glassy SiLaBON (26.1 at.% Si, 7.6 at.% La, 6.4 at.% B, 32.9 at.% O and 26.9 at.% N) by ML-r²SCAN (remark: a learned potential made the glass) -> static k value 9.8
non-crystalline La-Ti-Mg (38 at.% Ti and 14 at.% Mg, balance La) by ML-r²SCAN (remark: a learned potential made the glass; the modulus is about 15% above a fully relaxed glass's) -> tensile modulus 35.0 GPa